{"compound": "a-Fe64Al19Ge17", "method": "ML-DFT-r2SCAN", "remark": "a learned potential made the glass", "formation energy [eV atom⁻¹]": -0.01}
{"compound": "melt-quenched amorphous Zr67H33 (density 1.620 g/cm³)", "method": "ML-r²SCAN+rVV10", "remark": "a learned potential made the glass", "formation energy [eV atom⁻¹]": -0.27}
{"compound": "melt-quenched amorphous (SiO2)0.754(B2O3)0.143(TiO2)0.103", "method": "ML-r²SCAN+rVV10", "remark": "a learned potential made the glass", "formation energy [eV atom⁻¹]": -2.90}
{"compound": "melt-quenched amorphous B60C32H8 (density 2.531 g/cm³)", "method": "ML-r²SCAN+rVV10", "remark": "a learned potential made the glass", "formation energy [eV atom⁻¹]": 0.31}
{"compound": "a-Ca68Fe19B13", "method": "ML-DFT-r2SCAN", "remark": "a learned potential made the glass", "formation energy [eV atom⁻¹]": 0.07}
{"compound": "melt-quenched amorphous Ba19Te33Se48", "method": "ML-r²SCAN+rVV10", "remark": "a learned potential made the glass", "formation energy [eV atom⁻¹]": -0.50}
{"compound": "melt-quenched amorphous Al0.71Ge0.29O1.116N0.352", "method": "ML-r²SCAN+rVV10", "remark": "a learned potential made the glass", "formation energy [eV atom⁻¹]": -2.31}
{"compound": "melt-quenched amorphous Nb26La11Se34S29", "method": "ML-r²SCAN+rVV10", "remark": "a learned potential made the glass", "formation energy [eV atom⁻¹]": -1.12}
{"compound": "melt-quenched amorphous (P2O5)0.258(ZrO2)0.503(SiO2)0.239", "method": "ML-r²SCAN+rVV10", "remark": "a learned potential made the glass", "formation energy [eV atom⁻¹]": -3.01}
{"compound": "amorphous S35Zr34Ge31 oxide", "method": "ML-r²SCAN+rVV10", "remark": "a learned potential made the glass", "formation energy [eV atom⁻¹]": -2.44}
{"compound": "melt-quenched amorphous B75C25 (at.%, density 2.560 g/cm³)", "method": "ML-r²SCAN+rVV10", "remark": "a learned potential made the glass", "formation energy [eV atom⁻¹]": 0.28}
{"compound": "melt-quenched amorphous (ZnO)0.55(CaO)0.24(TeO2)0.21", "method": "ML-r²SCAN+rVV10", "remark": "a learned potential made the glass", "formation energy [eV atom⁻¹]": -1.89}
{"compound": "melt-quenched amorphous (Ta2O5)0.382(TiO2)0.529(La2O3)0.088", "method": "ML-r²SCAN+rVV10", "remark": "a learned potential made the glass", "formation energy [eV atom⁻¹]": -3.22}
{"compound": "amorphous Ga26Ge26S35Se13", "method": "ML-r²SCAN+rVV10", "remark": "a learned potential made the glass", "formation energy [eV atom⁻¹]": -0.38}
{"compound": "melt-quenched amorphous (TeO2)0.854(Bi2O3)0.081(TiO2)0.065", "method": "ML-r²SCAN+rVV10", "remark": "a learned potential made the glass", "formation energy [eV atom⁻¹]": -1.26}
{"compound": "a-SiYPOx (Si:Y:P = 75:14:11)", "method": "ML-r²SCAN+rVV10", "remark": "a learned potential made the glass", "formation energy [eV atom⁻¹]": -3.01}
{"compound": "melt-quenched amorphous (SrO)0.64(SiO2)0.36", "method": "ML-r²SCAN+rVV10", "remark": "a learned potential made the glass", "formation energy [eV atom⁻¹]": -3.24}
{"compound": "amorphous P43Ba30Si27 oxide", "method": "ML-r²SCAN+rVV10", "remark": "a learned potential made the glass", "formation energy [eV atom⁻¹]": -2.85}
{"compound": "amorphous Si20P16Se24S40", "method": "ML-r²SCAN+rVV10", "remark": "a learned potential made the glass", "formation energy [eV atom⁻¹]": -0.36}
{"compound": "amorphous Zn59Ti41 oxide", "method": "ML-r²SCAN+rVV10", "remark": "a learned potential made the glass", "formation energy [eV atom⁻¹]": -2.46}
{"compound": "melt-quenched amorphous Ti0.91Zr0.09O1.381N0.413", "method": "ML-r²SCAN+rVV10", "remark": "a learned potential made the glass", "formation energy [eV atom⁻¹]": -2.87}
{"compound": "melt-quenched amorphous Ag5As7Se88", "method": "ML-r²SCAN+rVV10", "remark": "a learned potential made the glass", "formation energy [eV atom⁻¹]": 0.08}
{"compound": "amorphous Ag oxynitride with 55% N", "method": "ML-r²SCAN+rVV10", "remark": "a learned potential made the glass", "formation energy [eV atom⁻¹]": 0.06}
{"compound": "melt-quenched amorphous B58Si32H10 (density 2.629 g/cm³)", "method": "ML-r²SCAN+rVV10", "remark": "a learned potential made the glass", "formation energy [eV atom⁻¹]": 0.28}